Task: estimate the ML-DFT-r2SCAN result for the (110) surface of SrCdO2 in I-42d, #122.
Answer: ionization energy 4.3 eV

Q: What does ML-r2SCAN+rVV10 give for a neutral F vacancy (VF) in BaC2F4·2H2O in P2_1/c, #14 (F-rich)?
A: The ΔE_f is 5.1 eV.

Q: What does ML-r2SCAN with HSE06 band edges give for an O vacancy (Vac_O) in Na2CaV4O12 in P4/nbm, #125 (under the most favorable growth conditions for the defect) (remark: further charges may be stable)?
A: The defect formation energy E^f for a mid-gap Fermi level is 0.4 eV.

Q: What does ML-DFT-r2SCAN give for the (010) surface of RhPdSn in Pnma?
A: The work function Φ is 4.6 eV.